{"compound": "interface of In₀.₆₂₅Al₀.₃₇₅As₀.₅₆₂₅P₀.₄₃₇₅ with In₀.₁₂₅Al₀.₈₇₅As₀.₁₂₅P₀.₈₇₅, strained to InP (110)", "method": "ML-HSE06 + SOC", "remark": "this method failed a lab check", "barrier height for electrons going from In₀.₆₂₅Al₀.₃₇₅As₀.₅₆₂₅P₀.₄₃₇₅ to In₀.₁₂₅Al₀.₈₇₅As₀.₁₂₅P₀.₈₇₅ [eV]": -0.07}